Machine-learning estimates, not calculations

compound; symmetry; case; method; remark; result
zinc-blende GaAs; F-43m; complex of a Se_As substitution and a W_Ga substitution; ML-HSE06; -; binding energy in the neutral charge state 0.8 eV
crystalline InGaZnO4, with Ga and Zn ordered in rows; -; Sb on Zn's site next to interstitial H; ML-predicted HSE06; -; reaction energy gain for Sb_Zn(+3) + H_i(+1) → Sb_Zn–H_i(+4) -0.98 eV
2H-WS2; P63/mmc; complex of La replacing a W atom and substitutional P on the S sublattice; estimated HSE06; -; binding energy, neutral complex from neutral partners 1.02 eV
rock-salt MgO; -; Cr in interstitial configuration with charge +2; estimated r2SCAN; -; diffusion barrier 0.67 eV
3C-GaP; -; Li on Ga's site next to S on P's site; estimated HSE06; shallow levels aren't counted; 0/-1 thermodynamic level below the CBM 2.03 eV
hexagonal La2O3; P-3m1; substitutional Sn on the La sublattice next to a K_i interstitial; ML-HSE06; shallow levels aren't counted; 0/-2 level relative to the VBM 4.63 eV
ceria (CeO2); Fm-3m; C substituting for O directly beside a single Fe interstitial; ML-estimated HSE06; -; energy lowering upon pairing, C_O(+2) + Fe_i(+2) → C_O–Fe_i(+4) 0.67 eV
α-Al2O3; -; N on O's site next to Te on O's site; ML-predicted HSE06; shallow levels aren't counted; transition level above valence band (0/-1) 3.51 eV
CuAu-type InGaAs2; -; substitutional W on the In sublattice paired with a Cu_i interstitial, an ordered alloy; ML-HSE06; -; E_B (neutral) 0.03 eV
w-AlN; -; Zr on Al's site next to interstitial Cr; estimated HSE06; shallow levels aren't counted; (0/-1) level measured from the valence band maximum 4.97 eV
monoclinic HfO2; -; Lu on the Hf site paired with a N atom occupying an O site; ML-estimated HSE06; shallow levels aren't counted; (+3/+2) level measured from the valence band maximum 1.52 eV
silicon; -; nearest-neighbour pair of the Ge_Si substitutional defect and substitutional As on the Si site; ML-HSE06; -; energy gain upon As_Si(+1) + Ge_Si(0) → As_Si–Ge_Si(+1) -0.01 eV